{"formula": "La2GeS", "sg": "R-3m", "xc": "ML-r2SCAN+rVV10", "400–700 nm absorption cross section per volume of a sphere in water in the small-particle limit [μm²/μm³]": 15}
{"formula": "hexagonal Ti2SiAl3", "sg": "P63/mmc, #194", "xc": "ML-DFT-r2SCAN", "400–700 nm absorption cross section per volume of a sphere in water in the small-particle limit [μm²/μm³]": 13}
{"formula": "Pt4Zn5", "sg": "R-3", "xc": "ML-DFT-r2SCAN", "400–700 nm absorption cross section per volume of a sphere in water in the small-particle limit [μm²/μm³]": 19}
{"formula": "tetragonal CaCrN", "sg": "P4/nmm, #129", "xc": "ML-r2SCAN+rVV10", "400–700 nm absorption cross section per volume of a sphere in water in the small-particle limit [μm²/μm³]": 24}